Estimated by a model fitted to DFT

Within estimated HSE06, a substitutional selenium impurity at the silicon site paired with vanadium in an interstitial position in zinc-blende Si$_{0.5}$Ge$_{0.5}$ (ordered arrangement of the alloy atoms) (remark: shallow levels aren't counted) is found to have a charge-state transition level (+1/+2) referenced to the VBM of 0.19 eV. Within ML-predicted HSE06, the Cd$_{Hf}$–Mn$_{Si}$ complex in HfO$_4$Si in No. 141 (remark: shallow levels aren't counted) is found to have a charge-state transition level (0/+1) referenced to the VBM of 1 eV. Within ML-HSE06, Ag on In's site next to interstitial N in zinc-blende InP in F-43m (remark: shallow levels aren't counted) is found to have a charge-state transition level (-1/0) referenced to the VBM of 0.36 eV. The Al$_{Zn}$–Ga$_{Se}$ complex in SeZn was studied in ML-HSE06 (remark: shallow levels aren't counted), where its charge-state transition level (0/+1) referenced to the VBM equals 0.61 eV. Within ML-predicted HSE06, the O$_{Al}$–Sn$_{Al}$ complex in sapphire (Al$_2$O$_3$) (remark: shallow levels aren't counted) is found to have a charge-state transition level (-5/-4) referenced to the VBM of 7.51 eV. N on O's site next to N on O's site in cubic Y2O3 in Ia-3 was studied in ML-HSE06 (remark: shallow levels aren't counted), where its charge-state transition level (+1/+2) referenced to the VBM equals 2.39 eV. Substitutional K on the Ti site paired with substitutional F on the O site in antiferrodistortive SrTiO₃ was studied in ML-estimated HSE06 (remark: shallow levels aren't counted), where its charge-state transition level (0/+1) referenced to the VBM equals 0.84 eV. Within ML-predicted HSE06, the Ag$_{Zn}$–As$_{Zn}$ complex in OZn (remark: shallow levels aren't counted) is found to have a charge-state transition level (0/+1) referenced to the VBM of 1.9 eV. Within surrogate HSE06, the Ta$_{Ga}$–Va$_{As}$ complex in AsGa (remark: shallow levels aren't counted) is found to have a charge-state transition level (-1/0) referenced to the VBM of 1.01 eV. The Cl$_{C}$–Ga$_{Si}$ complex in β-CSi was studied in ML-HSE06 (remark: shallow levels aren't counted), where its charge-state transition level (0/+1) referenced to the VBM equals 2.07 eV. Sb on Zn's site next to Sn on In's site in InGaZnO4 in P2/m (an ordered alloy) was studied in ML-predicted HSE06 (remark: shallow levels aren't counted), where its charge-state transition level (+2/+4) referenced to the VBM equals 1.79 eV. Within ML-HSE06, C on W's site next to Zr on W's site in 2H-WSe2 in P63/mmc (remark: shallow levels aren't counted) is found to have a charge-state transition level (-2/-1) referenced to the VBM of 0.65 eV. Within surrogate HSE06, the Br$_{O}$–Cd$_{Ge}$ complex in tetragonal GeO$_2$ (remark: shallow levels aren't counted) is found to have a charge-state transition level (+1/+3) referenced to the VBM of 0.2 eV. The P$_{Si}$–C$_{i}$ complex in N$_2$OSi$_2$ in No. 36 was studied in surrogate HSE06 (remark: shallow levels aren't counted), where its charge-state transition level (+2/+3) referenced to the VBM equals 0.11 eV. Te on O's site next to interstitial Fe in HfO2 in Pca21 was studied in estimated HSE06 (remark: shallow levels aren't counted), where its charge-state transition level (+1/+2) referenced to the VBM equals 2.85 eV. Sb on Ge's site next to interstitial Fe in diamond-cubic Ge in Fd-3m was studied in ML-predicted HSE06 (remark: shallow levels aren't counted), where its charge-state transition level (+1/+2) referenced to the VBM equals 0.18 eV. The Ca$_{Zr}$–Re$_{Zr}$ complex in ordered Hf$_{0.5}$Zr$_{0.5}$O$_2$ in No. 7 (ordered arrangement of the alloy atoms) was studied in ML-estimated HSE06 (remark: shallow levels aren't counted), where its charge-state transition level (-1/0) referenced to the VBM equals 3.14 eV. Within ML-HSE06, a substitutional chlorine impurity at the oxygen site paired with vanadium in an interstitial position in m-O$_2$Zr (remark: shallow levels aren't counted) is found to have a charge-state transition level (-2/-1) referenced to the VBM of 5.08 eV. Within ML-HSE06, the Ba$_{Si}$–C$_{Si}$ complex in quartz (O$_2$Si) in No. 154 (remark: shallow levels aren't counted) is found to have a charge-state transition level (-1/0) referenced to the VBM of 2.65 eV. Within ML-HSE06, Bi on Si's site next to interstitial Na in diamond cubic Si in Fd-3m (remark: shallow levels aren't counted) is found to have a charge-state transition level (+1/+2) referenced to the VBM of 0.78 eV. Within ML-predicted HSE06, the Na$_{Cu}$–Nb$_{Cu}$ complex in Cu$_2$O in No. 224 (remark: shallow levels aren't counted) is found to have a charge-state transition level (+1/+2) referenced to the VBM of 1.15 eV. The Fe$_{Si}$–Ta$_{Si}$ complex in β-N$_4$Si$_3$ was studied in estimated HSE06 (remark: shallow levels aren't counted), where its charge-state transition level (0/+1) referenced to the VBM equals 0.59 eV. Within surrogate HSE06, Li on Mg's site next to Sb on Mg's site in MgO in Fm-3m (remark: shallow levels aren't counted) is found to have a charge-state transition level (-2/0) referenced to the VBM of 5.88 eV. The C$_{N}$–F$_{N}$ complex in GaN was studied in ML-predicted HSE06 (remark: shallow levels aren't counted), where its charge-state transition level (-1/+1) referenced to the VBM equals 3.03 eV. The Si$_{S}$–K$_{i}$ complex in tungstenite (S$_2$W) in No. 194 was studied in ML-estimated HSE06 (remark: shallow levels aren't counted), where its charge-state transition level (-1/0) referenced to the VBM equals 0.76 eV. The Ag$_{Ga}$–Cl$_{O}$ complex in beta-Ga$_2$O$_3$ was studied in ML-predicted HSE06 (remark: shallow levels aren't counted), where its charge-state transition level (+1/+2) referenced to the VBM equals 0.3 eV. Within surrogate HSE06, the Se$_{O}$–O$_{i}$ complex in bixbyite In$_2$O$_3$ in No. 206 (remark: shallow levels aren't counted) is found to have a charge-state transition level (+2/+5) referenced to the VBM of 0.74 eV. The C$_{Mo}$–Sn$_{Mo}$ complex in molybdenite (MoS$_2$) in No. 194 was studied in ML-HSE06 (remark: shallow levels aren't counted), where its charge-state transition level (-3/-2) referenced to the VBM equals 1.3 eV. The Mo$_{Al}$–Si$_{O}$ complex in rhombohedral AlLaO$_3$ in No. 167 was studied in ML-estimated HSE06 (remark: shallow levels aren't counted), where its charge-state transition level (-1/0) referenced to the VBM equals 3.63 eV. The Nb$_{Zn}$–Li$_{i}$ complex in TeZn was studied in estimated HSE06 (remark: shallow levels aren't counted), where its charge-state transition level (0/+1) referenced to the VBM equals 1.4 eV. Within ML-estimated HSE06, the Ta$_{Ca}$–Y$_{Ca}$ complex in fluorite CaF$_2$ (remark: shallow levels aren't counted) is found to have a charge-state transition level (+2/+3) referenced to the VBM of 4.7 eV. Within estimated HSE06, the Ca$_{B}$–Re$_{B}$ complex in h-BN (remark: shallow levels aren't counted) is found to have a charge-state transition level (-2/-1) referenced to the VBM of 5.49 eV.